Output of a DFT surrogate for known or invented materials:

CoAlCl5 in C2/m, No. 12 | ML-r2SCAN+U shifted to the HSE06 gap | predicted energy difference ΔE (absorption onset minus band gap): 0.166 eV